# Properties predicted by machine learning for possibly hypothetical materials (not calculations)

Formula	Functional	Remark	Work of separation [J/m²]
film of cubic Ta (100) on orthorhombic GeS (001)	ML-r²SCAN+rVV10	this method failed a lab check	3.3
film of cubic LiI (110) on rhombohedral RbYS2 (10-14)	ML-r²SCAN+rVV10	this method failed a lab check	0.4
film of hexagonal NdGa2 (10-11) on tetragonal ZrSiS (001)	ML-r²SCAN+rVV10	this method failed a lab check	1.0
film of cubic NbRuSb (100) on tetragonal SrNb4O6 (001)	ML-r²SCAN+rVV10	this method failed a lab check	1.7
film of cubic Pd (111) on monoclinic HgCdO2 (11-1), fit 2	ML-r²SCAN+rVV10	this method failed a lab check	1.5
film of rhombohedral LaAlO3 (01-12) on Nb3N5 (110) [Cmcm]	ML-r²SCAN+rVV10	this method failed a lab check	2.0
film of orthorhombic CrB4 (001) on tetragonal BaMoO4 (001)	ML-r²SCAN+rVV10	this method failed a lab check	1.3
Fm-3m Pd(111) on Fm-3m LiCl(100), fit 2	ML-r²SCAN+rVV10	this method failed a lab check	0.6
film of tetragonal AgInS2 (101) on cubic DyH2 (111)	ML-r²SCAN+rVV10	this method failed a lab check	1.6
film of orthorhombic Cu2SnTe3 (010) on orthorhombic PdF4 (100), fit 2	ML-r²SCAN+rVV10	this method failed a lab check	1.8
film of rhombohedral Ba2PCl (10-14) on cubic KF (100)	ML-r²SCAN+rVV10	this method failed a lab check	0.4
film of cubic TiN (100) on tetragonal CuInSe2 (110)	ML-r²SCAN+rVV10	this method failed a lab check	0.8
P42/mnm RuO2(110) on Fm-3m ZrO2(110)	ML-r²SCAN+rVV10	this method failed a lab check	1.7
film of cubic SiGe (110) on cubic Nb3Te (100), fit 3	ML-r²SCAN+rVV10	this method failed a lab check	3.0
film of tetragonal BaWO4 (001) on monoclinic Al2O3 (100)	ML-r²SCAN+rVV10	this method failed a lab check	0.8
film of cubic LuPd (110) on cubic MgS (100)	ML-r²SCAN+rVV10	this method failed a lab check	1.0
I4/mmm K2MgH4(001) on F-43m CdTe(110)	ML-r²SCAN+rVV10	this method failed a lab check	0.2
film of cubic PbSe (100) on monoclinic LaTaO4 (100)	ML-r²SCAN+rVV10	this method failed a lab check	0.6
film of hexagonal CdBr2 (0001) [4H polytype] on cubic GaP (110), fit 2	ML-r²SCAN+rVV10	this method failed a lab check	0.2
P63/mmc Co(0001) on P-3m1 La2O2S(01-11)	ML-r²SCAN+rVV10	this method failed a lab check	1.3
P213 CoSi(100) on F-43m AlAs(110)	ML-r²SCAN+rVV10	this method failed a lab check	1.5
I4/mcm Pt3Ge(101) on Pnma CaTiO3(100)	ML-r²SCAN+rVV10	this method failed a lab check	1.1
film of rhombohedral SrSn2As2 (0001) on tetragonal InGaAs2 (001) [zincblende (100)]	ML-r²SCAN+rVV10	this method failed a lab check	0.6
film of hexagonal BN (0001) on hexagonal Re (10-10)	ML-r²SCAN+rVV10	this method failed a lab check	0.8
film of cubic Pt (111) on cubic TiC (100)	ML-r²SCAN+rVV10	this method failed a lab check	3.4
film of monoclinic ZnAs2 (010) on orthorhombic AgCuS (010)	ML-r²SCAN+rVV10	this method failed a lab check	0.7
film of tetragonal HgI2 (001) on cubic FeCo (110)	ML-r²SCAN+rVV10	this method failed a lab check	1.3
film of cubic Co (100) on tetragonal Tb2O2Te (103)	ML-r²SCAN+rVV10	this method failed a lab check	1.6
film of tetragonal FePt (001) on cubic SrF2 (110)	ML-r²SCAN+rVV10	this method failed a lab check	0.7
film of cubic V (100) on orthorhombic Sb2S3 (100)	ML-r²SCAN+rVV10	this method failed a lab check	3.6
film of tetragonal Sr4P2O (001) on cubic MnSe (100)	ML-r²SCAN+rVV10	this method failed a lab check	0.9
Pnma Sb2S3(100) on Pm-3m ScAl3(111)	ML-r²SCAN+rVV10	this method failed a lab check	1.1